# Machine-learning estimates for possibly hypothetical materials (not simulated directly)

CaO3Zr in Pnma, no. 62, interstitial P
functional: an ML model of the study of a defect (r2SCAN, against HSE06's band edges)
remark: further charges may be stable
defect formation energy E_f (EF at midgap, most favorable chemical potentials): 1.87 eV

amorphous Hf30In7Te63
functional: ML-r2SCAN+rVV10
remark: a learned potential made the glass
Young's modulus: 35.1 GPa